Approximate values from a learned model for materials that may not exist:

Calculations on BaW(PO4)2 [C2/m] with ML-r²SCAN yield an E_form of -2.63 eV/atom.